Predictions of a model fitted to DFT for real and hypothetical materials.

Calculations on ScRh3 on β-Ga2O3(001) with ML-r2SCAN with HSE06 band edges (remark: this method failed a lab check) yield an electron barrier of 0.07 eV. With ML-r2SCAN+rVV10, we obtain for 1L-WSSe (Se side down)/HfTe$_2$ a unrelaxed work of separation of 0.27 J/m². With ML-r2SCAN with hybrid band edges, we obtain for a LaN$_{0.14}$O$_{1.29}$ gate dielectric on GaN (remark: a learned potential made the glass; this method failed a lab check) an electron barrier of 1.16 eV. With ML-r2SCAN meta-GGA, we obtain for the (001) surface of Mo4B2N [I41/amd] a surface energy of 2.18 J/m². With ML-HSE06 on a learned potential's paths, we obtain for $\mathrm{Rb_{i}}$ diffusion in InRbAs [P2$_1$/c] (ion charge: 3, path: the easiest) a migration barrier of 0.24 eV. With ML-r2SCAN meta-GGA, we obtain for LiGeS$_2$ [P2$_1$/c] a hole mass of 1.28 m_e. With ML-r2SCAN+rVV10 with HSE06 band edges, we obtain for Fd-3m Si(100) on C2/m AlNbO4(20-1) a valence offset (film less substrate) of 2.86 eV. Calculations on Zn$_2$Ag$_3$Y [P6$_3$/mmc] with ML-r2SCAN meta-GGA (remark: without LO-TO splitting) yield a top optical phonon of 194 cm⁻¹.